Compound  Symmetry  Theory  Compression modulus [GPa]
SrGe2P2  P42mc, no. 105  ML-r2SCAN  55
VRh4Ir  Cmmm, no. 65  ML-r2SCAN  292
CoSi2B6Cl2  Pm  ML-r2SCAN  50.5
Na4NiTeO6  P-1, no. 2  ML-r2SCAN+U  90